Compound; Space group; Case; Method; Remark; Result
YWN3; No. 11; at 300 kelvin; ML-DFT (r2SCAN); -; isotopically pure lattice thermal conductivity 10.6 W/(m K)
Pd6Mg23Bi; No. 225; -; ML-r²SCAN, quasi-harmonic to first order; -; mean linear thermal expansion at 300 K by r2SCAN 16.9 10⁻⁶/K
ITZO glass (Zn:In:Sn = 59:25:16); -; -; ML-DFT (r2SCAN); a learned potential made the glass; static dielectric constant 14.5
Ba3Ge2Si2Te; No. 121; -; ML-r²SCAN+rVV10; -; hole mass 0.90 m_e